Learned estimates of DFT results for possibly hypothetical materials (not calculations):

Hf3Ti3Sb2O16 (P1) | ML-r2SCAN+U | elastic constant (C44) 80.6 GPa
Ba7Sc3Co2O14 (I4/mmm) | ML-r2SCAN | elastic constant (C44) 39.5 GPa
Zr2TcIr (Fm-3m) | ML-r2SCAN | elastic constant (C44) 78.3 GPa
LaRuSi (No. 139) | ML-r2SCAN | elastic constant (C44) 26.2 GPa
Ni2GePd9 (No. 186) | ML-r2SCAN | elastic constant (C44) 51.9 GPa
BaCoOTe (P3m1) | ML-r2SCAN+rVV10 | elastic constant (C44) 23.8 GPa
Pd3ZnAl2 (No. 123) | ML-r2SCAN | elastic constant (C44) 88.5 GPa
Sn5O4Se (No. 139) | ML-r2SCAN+rVV10 | elastic constant (C44) 16.4 GPa
In4Ga16Bi8Te7S31 (No. 4) | ML-r2SCAN+rVV10 | elastic constant (C44) 16.6 GPa
YHfIrAs2 (P63mc) | ML-r2SCAN | elastic constant (C44) 67.5 GPa
Co16Al15S (No. 65) | ML-r2SCAN | elastic constant (C44) 135.9 GPa
Mg2AlZn3 (No. 166) | ML-r2SCAN | elastic constant (C44) 34.1 GPa
Au2(SeO3)2(SeO4) (No. 36) | ML-r2SCAN+rVV10 and r2SCAN | elastic constant (C44) 13.0 GPa
Y2ISb (No. 6) | ML-r2SCAN+rVV10 | elastic constant (C44) 32.1 GPa
AuIn(SO4)2 (P-1) | ML-r2SCAN | elastic constant (C44) 23.8 GPa
Hf3RhCu2 (No. 65) | ML-r2SCAN | elastic constant (C44) 54.7 GPa